Estimated by a model fitted to DFT

We ran ML-predicted r2SCAN+rVV10 on In(101) on a ZrSi(210) substrate (remark: this method has passed no lab check, and failed one on pairs that react) and found that its W_sep is 1.7 J/m2.
We ran ML-predicted r2SCAN+rVV10 on RuSi(100) with a PbCl₂(100) overlayer and found that its W_sep is 0.9 J/m2.
We ran ML-predicted r2SCAN+rVV10 on SrAg₅(112̄1) with a ZrRu(100) overlayer and found that its W_sep is 2.7 J/m2.
When Ti₃SiC₂(0001) with a ZrPtGe(101) overlayer is calculated with ML-predicted r2SCAN+rVV10, the W_sep is 4.3 J/m2.
When Fd-3m ScNi2(110) on P42/mnm MnF2(100) is calculated with ML-predicted r2SCAN+rVV10 (remark: this method failed a lab check: work of separation), the W_sep is 2.2 J/m2.
When Ba(110) on a SrVO₃(110) substrate is calculated with ML-predicted r2SCAN+rVV10 (remark: this method has passed no lab check, and failed one on pairs that react), the W_sep is 1.5 J/m2.
We ran ML-predicted r2SCAN+rVV10 on In(101) on PdSi(111) (MnP structure) (remark: this method has passed no lab check, and failed one on pairs that react) and found that its W_sep is 1.7 J/m2.
When P4/mmm CoPt(101) on F-43m CdTe(111)A is calculated with ML-predicted r2SCAN+rVV10 (remark: this method failed a lab check: work of separation), the W_sep is 1.3 J/m2.
When SrZnF₄(112) with a BaCu₄S₃(010) overlayer is calculated with ML-predicted r2SCAN+rVV10, the W_sep is 0.6 J/m2.
We ran ML-predicted r2SCAN+rVV10 on MgAl₂C₂(0001) with a CaO(100) overlayer and found that its W_sep is 0.8 J/m2.
We ran ML-predicted r2SCAN+rVV10 on Pm-3n Cr3Si(111) on Pnnm RuAs2(001) (remark: this method failed a lab check: work of separation) and found that its W_sep is 3.8 J/m2.
We ran ML-predicted r2SCAN+rVV10 on BaMgF₄(010) with a Na(100) overlayer (remark: this method failed a lab check: work of separation) and found that its W_sep is 0.4 J/m2.
When ScSi(001) with a LaMg₃(110) overlayer is calculated with ML-predicted r2SCAN+rVV10, the W_sep is 1.8 J/m2.
When I4/mmm Y2BiO2(001) on P-3m1 CaI2(0001) is calculated with ML-predicted r2SCAN+rVV10 (remark: this method failed a lab check: work of separation), the W_sep is 0.3 J/m2.
When P4/mmm FePt(101) on I4/mmm Th2N2Te(101) is calculated with ML-predicted r2SCAN+rVV10 (remark: this method failed a lab check: work of separation), the W_sep is 1.1 J/m2.
We ran ML-predicted r2SCAN+rVV10 on Cs₂PbCl₆(100) with a Nb₂Se₃(101̄) overlayer (remark: this method failed a lab check: work of separation) and found that its W_sep is 0.2 J/m2.
When BaF₂(111) with a TiSi(001) overlayer is calculated with ML-predicted r2SCAN+rVV10 (remark: this method failed a lab check: work of separation), the W_sep is 1 J/m2.
We ran ML-predicted r2SCAN+rVV10 on GaAs(111)A with a BiSe₂(101̄) overlayer and found that its W_sep is 1.1 J/m2.
When AlAs(100) with a MgGeP₂(001) overlayer is calculated with ML-predicted r2SCAN+rVV10, the W_sep is 2.5 J/m2.
We ran ML-predicted r2SCAN+rVV10 on Fe₃Si(100) with a TaS₂(0001) overlayer and found that its W_sep is 2.6 J/m2.
When I4/mcm Ta5Ge3(101) on Pm-3m AuZn(110) is calculated with ML-predicted r2SCAN+rVV10, the W_sep is 2.6 J/m2.
When Cu₃Al(021) with a MnPd(110) overlayer is calculated with ML-predicted r2SCAN+rVV10, the W_sep is 3 J/m2.
When Fd-3m TiW(110) [bcc (110)] on P4/mmm PdHg(101) is calculated with ML-predicted r2SCAN+rVV10, the W_sep is 3.5 J/m2.
When WB₂(0001) with a TmTl(110) overlayer is calculated with ML-predicted r2SCAN+rVV10, the W_sep is 3.4 J/m2.
When cubic HfO₂(110) with a Te(101̄0) overlayer is calculated with ML-predicted r2SCAN+rVV10, the W_sep is 0.5 J/m2.
When BaSiO₃(001) with a SrSb₂O₆(112̄0) overlayer is calculated with ML-predicted r2SCAN+rVV10, the W_sep is 1.4 J/m2.
We ran ML-predicted r2SCAN+rVV10 on Be(0001) on Ta3N5(110) (pseudobrookite structure) (remark: this method failed its lab check) and found that its W_sep is 1.6 J/m2.
When LaScO₃(100) with a BiInO₃(100) overlayer is calculated with ML-predicted r2SCAN+rVV10, the W_sep is 2.6 J/m2.
When TaNi₃(010) with a TiSe(101̄0) overlayer is calculated with ML-predicted r2SCAN+rVV10, the W_sep is 3.1 J/m2.
We ran ML-predicted r2SCAN+rVV10 on Au(111) on an Al-terminated Nb₂AlC(0001) substrate (remark: this method has passed no lab check, and failed one on pairs that react) and found that its W_sep is 3.4 J/m2.
When CuZn(110) on MoSi2(001) (molybdenum disilicide structure) is calculated with ML-predicted r2SCAN+rVV10 (remark: this method has passed no lab check, and failed one on pairs that react), the W_sep is 2.7 J/m2.
We ran ML-predicted r2SCAN+rVV10 on KN₃(100) with a Mo₂C(101) overlayer (remark: this method failed a lab check: work of separation) and found that its W_sep is 1.1 J/m2.